Sr2Pd4Br3Si (Immm) | ML-r2SCAN | ΔH_f: -1.11 eV atom⁻¹
stack of two CaMoTeO6 monolayers | ML-r2SCAN+rVV10 (remark: this method failed a lab check) | interlayer separation energy: 0.477 J m-2
Rh2As (P4/nmm) | ML-r2SCAN | electrical resistivity at 300 K: 15.1 μΩ-cm
Li2IrAgH6 (P-3m1) | ML-r2SCAN | G: 17.7 GPa